These calculated values have been blurred a little, so none is exact

hexagonal GaN, aluminum–vacancy defect pair (Al(Ga)–V(N)) by approximate hybrid DFT (HSE06) -> E(+3/+1) - E_VBM 0.65 eV
ferroelectric orthorhombic HfO2, carbon–silicon defect pair (C(O)–Si(Hf)) by approximate hybrid DFT (HSE06) (remark: some electrons of C_O–Si_Hf(-4) may be the host's own) -> E(−2/−4) - E_VBM 5.77 eV